amorphous Ge5Sb21Te74 (at.%) by ML-r2SCAN+rVV10 (remark: a learned potential made the glass) → material density 5.81 g cm⁻³
amorphous (Al2O3)0.331(HfO2)0.483(SiO2)0.138(B2O3)0.048 by ML-r2SCAN+rVV10 (remark: a learned potential made the glass) → material density 5.62 g cm⁻³
amorphous Ge12Te51S37 by ML-r2SCAN+rVV10 (remark: a learned potential made the glass) → material density 4.46 g cm⁻³
melt-quenched amorphous 73.4TiO2–20.2SiO2–6.4Ta2O5 (mol%) by ML-r2SCAN+rVV10 (remark: a learned potential made the glass) → material density 4.12 g cm⁻³